Every entry in this file is a machine-learned estimate of what the listed functional would return, not a calculated or measured result. Some random noise has been added.

What does surrogate DFT-r2SCAN give for the relaxed work of separation of an overlayer of Cu(111) on Y2O3(110) (bixbyite structure) with C at a dose of 3.8e14 cm^-2 at the buried interface (remark: not checked against measurements)? 1.03 J/m2.
If you need the segregation energy per dopant atom for one vanadium atom in an interstitial position at the plane of contact between NiGe (MnP type) and Si(111) (remark: an idealized interface), surrogate DFT-r2SCAN gives -1.90 eV.
The complex binding energy (neutral defects, energy cost of separating the pair) that surrogate DFT-HSE06 assigns to a complex of a tungsten interstitial defect and germanium on the tin site in rutile SnO<sub>2</sub> is 1.7 eV.
At the surrogate r²SCAN+rVV10 level, the relaxed film-substrate work of separation for an interface holding 3/4 ML of H between Cd(0001) and B-terminated NbB2(0001) (aluminium diboride structure) (remark: this method has passed no lab check, and failed one on pairs that react) is 0.6 J/m2.
Turning to a defect pair of substitutional Zn on the Si site and Mn at an interstitial site in zinc-blende Si0.5Ge0.5 (atomically ordered alloy), the surrogate DFT-HSE06 binding energy (positive if they attract) (between neutral defects) amounts to about 1.9 eV.
The surrogate DFT-r2SCAN number for the dopant segregation energy of the Hf5Ge3/Si(100) heterointerface hosting substitutional Al (remark: an idealized interface) is -1.4 eV.
Question: For Ag(111) on IrO2(110) (rutile structure) with O at 2.9 atoms per nm² trapped beneath the film (remark: not checked against measurements), what is the work of adhesion (energy per area to part the interface into relaxed surfaces, leaving the impurity where the energy is lower) in surrogate DFT-r2SCAN? Answer: 1.54 J/m2.
Here the segregation energy per atom (most stable interface position minus a position inside the semiconductor) for the Zr interstitial in the interfacial region of Ir (fcc)/SiGe(110) (remark: an idealized interface) is given by surrogate DFT-r2SCAN as about -3.7 eV.
The segregation energy (final minus initial energy as the dopant leaves the semiconductor interior for the best interface site) obtained with surrogate DFT-r2SCAN for interstitial Al at the interface of ScNi2Ga on Si(110) (remark: an idealized interface) is about -3.15 eV.
The predicted interstitial-to-cluster binding energy for the complex formed when the Cl interstitial joins the vacancy-centred S3V cluster in diamond cubic Si (Fd-3m) (remark: all defects neutral), using surrogate DFT-HSE06, is about 4.4 eV.
Here the binding energy (positive if they attract) (between neutral defects) for Mo on Al's site next to Si on Al's site in α-Al2O3 (R-3c) is given by surrogate DFT-HSE06 as 0.5 eV.
The surrogate DFT-HSE06 prediction for the binding energy of the complex (isolated defects minus complex) for neutral defects of interstitial molybdenum complexed with a nitrogen monovacancy in wurtzite aluminium nitride is 3.8 eV.
The surrogate DFT-HSE06 functional places the cumulative binding energy for a cluster of three B and one Bi substituted next to a vacancy in diamond cubic Si (Fd-3m) (remark: all defects neutral) at 4.5 eV.
We report the surrogate DFT-HSE06 overall cluster binding energy (all species neutral, positive when more stable than the fully separated parts) for a cluster of three Al and one In substituted next to a vacancy in silicon-I as 5.23 eV.
This section concerns a pair made of Al at an interstitial site and Fe at an interstitial site in cubic In2O3, whose E_bind for neutral defects (isolated defects minus complex) in surrogate DFT-HSE06 is about -0.5 eV.
